Surrogate-model predictions

Compound	Method	Ideal work of separation (W_sep) [J/m2]
orthorhombic ScGe(010) grown on cubic NiMnSb(111)	ML-predicted r2SCAN+rVV10	2.51